Estimates for ideal, clean interfaces

formula & method & remark & ideal work of separation [J m⁻²] \\
\hline
cubic PtAl(111)/orthorhombic W$_{2}$C(101) & surrogate r²SCAN+rVV10 & - & 4.46 \\
Fm-3m InTe(100) on Fm-3m LaMg3(100) & surrogate r²SCAN+rVV10 & - & 1.61 \\
anti-ThCr2Si2-type La$_{2}$BiO$_{2}$(101)/monoclinic Cu$_{2}$SnS$_{3}$(010) & surrogate r²SCAN+rVV10 & this method failed a lab check: work of separation & 1.52 \\
cubic FeNi$_{3}$(100)/rhombohedral BaTiF$_{6}$(10$\bar{1}$0) & surrogate r²SCAN+rVV10 & this method failed a lab check: work of separation & 0.66 \\